Estimates from a network trained on simulations for real and hypothetical materials

When a Sb monovacancy in Dy₃SbGeSe₇ (P6₃, no. 173) is calculated with ML-DD-RSH-CAM (remark: further charges may be stable; 4f levels left out), the trap level E_t − E_v (+/0) is 0.29 eV.
We ran ML-r2SCAN with HSE06 band edges on interstitial O in CaMoO4 (C2/m) (remark: further charges may be stable) and found that its trap level E_t − E_v (+/0) is 1.46 eV.